# Neural-network predictions (not calculations)

According to ML-r2SCAN+rVV10, Ba₃InS₄Br (space group I4/mcm) (300 K) has a k_L (no isotope scattering) of 0.7 W/(m K). At the ML-r2SCAN+rVV10 level, Be₂SnS₄ (space group P4₁) (temperature: 300) shows a r2SCAN-BTE orientationally averaged lattice thermal conductivity at room temperature in the isotopically pure limit of 7 W/(m K).